ML-r²SCAN+rVV10 gives amorphous B-H-N (10 at.% H and 7 at.% N, balance B, density 1.824 g/cm³) (remark: a learned potential made the glass) an elastic modulus of 180 GPa.